crystal  space group  system  method  remark  result
Ba3Sn2SbO9  P-3m1  -  ML-r²SCAN  -  633 nm reflectance 8.1 %
hexagonal potassium antimonide  -  K_i  ML-HSE06  further charges may be stable  (+/0) level's depth below the conduction band minimum 0.04 eV
tetragonal BeLi2SiSe4  I-4  -  ML-r²SCAN shifted to the HSE06 gap  -  direct absorption onset at α = 10 μm⁻¹ 4.49 eV
Hf6CN  P2/m  -  ML-r²SCAN  -  ε_2 at 1.25 eV excluding the intraband (Drude) term 22.3
CoCu9Ni8Pt3  P4/mmm  -  ML-r²SCAN  -  product of electrical resistivity ρ and carrier mean free path λ 9.6 ×10⁻¹⁶ Ω m²
triclinic RhAl7Y24O48  P1  -  ML-r²SCAN  -  energy separation between the two highest valence bands 0.025 eV
orthorhombic Mn2CaI4  Pnma  -  ML-r²SCAN+U  -  volume per atom 34.2 Å³/atom
tetragonal Ga2CS  I-42d  -  ML-r²SCAN  -  hole-polaron mass m_pol 0.69 mₑ
hexagonal Pt2Ir6As  P-62m  -  ML-r²SCAN  -  resistivity × MFP along the best axis 7.6 ×10⁻¹⁶ Ω m²
Hf3SnO8  P1  -  ML-r²SCAN  -  highest figure of merit for piezoelectric energy harvesting 6.64 GPa
orthorhombic Ba3Mg6Si4Pd2Au10  Immm  -  ML-r²SCAN  -  elastic modulus c44 28.9 GPa
monoclinic FeBiAg2S4  Pc  V_Bi, in the growth that favours it most  ML-r²SCAN with HSE06 band edges  further charges may be stable  defect formation energy ΔH_D,q (q = +2, E_F = E_V) 1.00 eV
Ta6Ga3W6N19  P-421m  -  ML-r²SCAN  -  volume per atom 10.8 Å³/atom
orthorhombic V2Sr2BaO8  Cmce  -  ML-r²SCAN  -  electronic polarisability 21.6 Å³ per formula unit
tetragonal FeW4Ge3  I4/mcm  -  ML-r²SCAN  -  minimum plasma energy ħω_p 2.30 eV
orthorhombic In4RuLa  Pmma  -  ML-r²SCAN  -  bulk modulus B 77 GPa